{"compound": "Ti5Mn4Ru (104)", "space_group": "P4/mmm", "method": "an ML model of the study of adsorption in HSE06 (starting from r2SCAN's structures)", "adsorption energy of N by HSE06 [eV]": -2.51}
{"compound": "PdSn2As", "space_group": "P4mm", "system": "(001) surface", "method": "ML-r²SCAN", "adsorption energy of H by r2SCAN [eV]": 0.25}
{"compound": "TaCoNiIr (102)", "space_group": "Pmmm", "method": "ML-BEEF-vdW, on RPBE's structures", "adsorption energy of H by BEEF-vdW [eV]": -0.66}
{"compound": "LaNiSi2 (131)", "space_group": "Cmcm", "method": "an ML model of the study of adsorption in HSE06 (starting from r2SCAN's structures)", "adsorption energy of S by HSE06 [eV]": -2.12}
{"compound": "PtRhGa5 (112)", "space_group": "P4/mmm", "method": "an ML model of the study of adsorption in HSE06 (starting from r2SCAN's structures)", "adsorption energy of H by HSE06 [eV]": -0.11}
{"compound": "Cr4GeSiC2 (0001)", "space_group": "P-6m2", "method": "ML-r²SCAN", "adsorption energy of H by r2SCAN [eV]": -0.92}
{"compound": "Pt5PbSi", "space_group": "P4/mmm", "system": "(001) surface", "method": "ML-r²SCAN", "adsorption energy of H by r2SCAN [eV]": -0.70}
{"compound": "Li2Pt3As", "space_group": "R-3m", "system": "(0001) surface", "method": "ML-RPBE", "adsorption energy of H by RPBE [eV]": -0.27}
{"compound": "Li3VTe4 (100)", "space_group": "P-43m", "method": "an ML model of the study of adsorption in HSE06 (starting from r2SCAN's structures)", "adsorption energy of H by HSE06 [eV]": 0.36}
{"compound": "NbNi2O4", "space_group": "Cmcm", "system": "(110) surface", "method": "ML-r²SCAN", "adsorption energy of F by r2SCAN [eV]": -1.75}
{"compound": "Hf6Fe16Si7", "space_group": "Fm-3m", "system": "(100) surface", "method": "ML-RPBE", "adsorption energy of H by RPBE [eV]": -0.82}
{"compound": "MgIr3 (10-12)", "space_group": "P63/mmc", "method": "an ML model of the study of adsorption in HSE06+D4 (starting from r2SCAN+rVV10's structures)", "adsorption energy of S by HSE06+D4 [eV]": -2.57}
{"compound": "Mg5Fe4NiPd5Pt (321)", "space_group": "Im-3m", "method": "an ML model of the study of adsorption in HSE06 (starting from r2SCAN's structures)", "adsorption energy of CH3 by HSE06 [eV]": 0.43}
{"compound": "BaCa2S3", "space_group": "Cmc21", "system": "(203) surface", "method": "ML-RPBE", "adsorption energy of H by RPBE [eV]": 1.32}
{"compound": "Pd5SiFe (010)", "space_group": "Cmcm", "method": "ML-RPBE", "adsorption energy of H by RPBE [eV]": -0.11}
{"compound": "Sr8TiIn6Ge (001)", "space_group": "I4/mmm", "method": "an ML model of the study of adsorption in HSE06 (starting from r2SCAN+rVV10's structures)", "adsorption energy of C by HSE06 [eV]": 3.21}
{"compound": "NbRh3In2", "space_group": "P-3m1", "system": "(10-11) surface", "method": "ML-RPBE", "adsorption energy of O by RPBE [eV]": -0.65}
{"compound": "Pt3P (111)", "space_group": "Pm-3m", "method": "an ML model of the study of adsorption in HSE06 (starting from r2SCAN's structures)", "adsorption energy of CO by HSE06 [eV]": -1.30}
{"compound": "Na2ZnSi2O6 (011)", "space_group": "C2/c", "method": "ML-RPBE", "adsorption energy of H by RPBE [eV]": 0.98}
{"compound": "Ga2TeS2 (11-20)", "space_group": "R3m", "method": "ML-RPBE", "adsorption energy of H by RPBE [eV]": 0.47}
{"compound": "SrGe2O5 (103)", "space_group": "Pnma", "method": "ML-r²SCAN", "adsorption energy of NH3 by r2SCAN [eV]": -1.32}
{"compound": "Sr4Nb5Bi5Pd4 (10-2)", "space_group": "P2/m", "method": "an ML model of the study of adsorption in HSE06+D4 (starting from r2SCAN's structures)", "adsorption energy of S by HSE06+D4 [eV]": -2.54}
{"compound": "NbMo2Al", "space_group": "Cmmm", "system": "(120) surface", "method": "ML-RPBE", "adsorption energy of Cl by RPBE [eV]": -1.84}
{"compound": "Zr6NbN8", "space_group": "P4332", "system": "(210) surface", "method": "ML-r²SCAN", "adsorption energy of F by r2SCAN [eV]": -2.76}
{"compound": "HfTi2AuN (001)", "space_group": "P4/mmm", "method": "ML-RPBE", "adsorption energy of O by RPBE [eV]": -2.48}
{"compound": "Hf6NiRu5 (101)", "space_group": "Immm", "method": "an ML model of the study of adsorption in HSE06 (starting from r2SCAN's structures)", "adsorption energy of Cl by HSE06 [eV]": -2.52}
{"compound": "HfBe2", "space_group": "Fd-3m", "system": "(111) surface", "method": "an ML model of the study of adsorption in HSE06+D4 (starting from r2SCAN's structures)", "adsorption energy of NH3 by HSE06+D4 [eV]": -1.44}
{"compound": "BaSr (0001)", "space_group": "P-6m2", "method": "ML-RPBE", "adsorption energy of O by RPBE [eV]": -2.47}
{"compound": "Ni2PtAu", "space_group": "I4/mcm", "system": "(101) surface", "method": "ML-RPBE", "adsorption energy of H by RPBE [eV]": -0.29}
{"compound": "ThCr2Si2-type TbIr2Si2 (103)", "method": "ML-RPBE", "adsorption energy of O by RPBE [eV]": -1.20}
{"compound": "Fe2VIn (110)", "space_group": "Fm-3m", "method": "ML-BEEF-vdW, on RPBE's structures", "adsorption energy of N by BEEF-vdW [eV]": -1.49}
{"compound": "CuPdPb (210)", "space_group": "Pnma", "method": "ML-RPBE", "adsorption energy of CO by RPBE [eV]": -0.75}